Surrogate-model predictions

## α-quartz SiO2 in P3221, F on O's site next to interstitial Fe
ML-predicted DFT-HSE06 results
binding energy (positive if they attract) (F_O(+1) + Fe_i(0) → F_O–Fe_i(+1)): 1.12 eV

## diamond cubic Si in Fd-3m, Al on Si's site next to interstitial vanadium (V, which isn't a vacancy)
surrogate DFT-HSE06 results
binding energy (positive if they attract) (Al_Si(-1) + vanadium_i(+1) → Al_Si–vanadium_i(0)): 0.71 eV

## wurtzite zinc monoxide, niobium-iron pair (NbZn–FeZn)
estimated DFT-HSE06 results
binding energy (positive if they attract) (Fe_Zn(+1) + Nb_Zn(+3) → Fe_Zn–Nb_Zn(+4)): -1.17 eV

## beta-Ga2O3 in C2/m, Br on O's site next to Ge on Ga's site
ML-predicted DFT-HSE06 results
binding energy (positive if they attract) (Br_O(+1) + Ge_Ga(+1) → Br_O–Ge_Ga(+2)): -0.73 eV

## hafnium(IV) oxide (HfO<sub>2</sub>) in Pca2<sub>1</sub>, no. 29, beryllium-titanium pair (Be<sub>i</sub>–Ti<sub>Hf</sub>)
ML-estimated DFT-HSE06 results
binding energy (positive if they attract) (Fermi level at mid-gap): 0.44 eV

## GaAs, Mg dopant on a Ga site adjacent to a Br dopant on an As site
surrogate DFT-HSE06 results
binding energy (positive if they attract) (Fermi level at mid-gap): 1.04 eV

## 3C-carborundum, selenium-carbon pair (SeSi–CSi)
ML-predicted DFT-HSE06 results
binding energy (positive if they attract) (C_Si(0) + Se_Si(+1) + e⁻ → C_Si–Se_Si(0)): 0.45 eV

## diamond-cubic germanium, antimony-carbon pair (SbGe–CGe)
ML-estimated DFT-HSE06 results
binding energy (positive if they attract) (C_Ge(0) + Sb_Ge(+1) + e⁻ → C_Ge–Sb_Ge(0)): 0.06 eV